Formula	Method	Remark	Electron barrier [eV]
Pd (100)/AgCuS (010) contact	ML-r²SCAN+rVV10 with HSE06 band edges	this method failed a lab check	0.61
LaGa2 (10-11)/Ba2ZrS4 (001) contact	ML-r²SCAN+rVV10 with HSE06 band edges	this method failed a lab check	-0.80
NiSb (0001)/AlGaN2 (100) [wurtzite (11-20)] contact	ML-r²SCAN+rVV10 with HSE06 band edges	this method failed a lab check	2.04
HfW2 (100)/Ho2O3 (110) contact	ML-r²SCAN+rVV10 with HSE06 band edges	this method failed a lab check; 4f levels left out	1.28
Pm-3m HoMg(100) on P63/mmc LaSeF(10-10), fit 3	ML-r²SCAN+rVV10 with HSE06 band edges	this method failed a lab check; 4f levels left out	-0.04
I41/amd Mo2N(001) on Ibam SiS2(010)	ML-r²SCAN+rVV10 with HSE06 band edges	this method failed a lab check	1.47
TiN (100)/LiI (100) contact, coincidence cell 2	ML-r²SCAN+rVV10 with HSE06 band edges	this method failed a lab check	1.80
Bi4Se3 (0001)/RbTmS2 (0001) contact	ML-r²SCAN+rVV10 with HSE06 band edges	this method failed a lab check; 4f levels left out	3.06